A machine-learned model estimated all of the following values to approximate the stated functional; they are not calculations or measurements. Some random noise has been added.

Checked the ML-predicted r2SCAN meta-GGA bulk-to-interface transfer energy (dopant energy at the best interface site minus that in the semiconductor) for the Mn_i defect in the interfacial region of Yb₃Ge₅/Si (111) (remark: an idealized interface) and got -0.7 eV.
We report the ML-predicted r2SCAN meta-GGA segregation energy for the YPt₂ (relaxed from COD 2310882)/Si (110) heterointerface hosting aluminum substituting for Si (remark: an idealized interface) as about -1.42 eV.
Within the ML-predicted r2SCAN meta-GGA approximation, the minimum segregation energy (interface minus semiconductor interior, at the most favourable site) for substitutional tin on the Si site in the interfacial region of FeB₄/Si (110) (remark: an idealized interface) takes the value about -0.77 eV.
Modelling the Al/SiGe (001) heterointerface hosting substitutional indium (remark: an idealized interface) with ML-predicted r2SCAN meta-GGA, one finds that the segregation energy (final minus initial energy as the dopant leaves the semiconductor interior for the best interface site) is -0.4 eV.
System: an extra sulfur atom between lattice sites at the interface that Ge (001) forms with Zn (remark: an idealized interface); functional: ML-predicted r2SCAN meta-GGA; interface segregation energy (referenced to the dopant inside the semiconductor, negative if the best interface site attracts it): about -2.6 eV.
Within the ML-predicted r2SCAN meta-GGA approximation, the segregation energy (minimum dopant energy over interface sites minus its energy within the semiconductor) for the lithium interstitial at the plane of contact between Ta₂C and Ge (111) (remark: an idealized interface) takes the value about -0.08 eV.
If you need the interface segregation energy (lowest-energy interface site minus semiconductor bulk site) for an extra molybdenum atom between lattice sites sitting between the Na (bcc) film and the Ge (110) surface (remark: an idealized interface), ML-predicted r2SCAN meta-GGA gives -2.21 eV.
The short answer is that the ML-predicted r2SCAN meta-GGA interfacial segregation energy for the ZrSi₂ (C49)/SiGe (001) heterointerface hosting the Ni_i defect (remark: an idealized interface) is -2.1 eV.
The value we adopt for the ML-predicted r2SCAN meta-GGA segregation energy (final minus initial energy as the dopant leaves the semiconductor interior for the best interface site) of one iron atom in an interstitial position at the boundary between Si (111) and a film of V₃Pd (remark: an idealized interface) is -2.9 eV.
Using ML-predicted r2SCAN meta-GGA, we find that the bulk-to-interface transfer energy (dopant energy at the best interface site minus that in the semiconductor) for interstitial fluorine sitting between the VIr film and the Si (001) surface (remark: an idealized interface) is -1.47 eV.
The predicted interface segregation energy (lowest-energy interface site minus semiconductor bulk site) for the Zn_Si substitutional defect at the interface that Si (111) forms with LaGe (relaxed from COD 7222537) (remark: an idealized interface), using ML-predicted r2SCAN meta-GGA, is -1.5 eV.
ML-predicted r2SCAN meta-GGA predicts the segregation energy per atom (most stable interface position minus a position inside the semiconductor) for a single bismuth atom replacing Si at the a-La₂O₃/Si (001) interface (remark: an idealized interface; a learned potential made the glass) to be -0.30 eV.
In the ML-predicted r2SCAN meta-GGA description of one palladium atom in an interstitial position at the buried interface of LaSi-covered Ge (110) (remark: an idealized interface), the solute segregation energy (energy with the dopant at its preferred interface site less that with it in the semiconductor) is -2.51 eV.
Within the ML-predicted r2SCAN meta-GGA approximation, the segregation energy (minimum dopant energy over interface sites minus its energy within the semiconductor) for antimony occupying one Si site at the buried interface of Sr₅Si₃-covered SiGe (001) (remark: an idealized interface) takes the value -1.83 eV.
Within the ML-predicted r2SCAN meta-GGA approximation, the segregation energy (final minus initial energy as the dopant leaves the semiconductor interior for the best interface site) for a substitutional nitrogen atom at the boundary between Si (111) and a film of NbO (remark: an idealized interface) takes the value -2.67 eV.
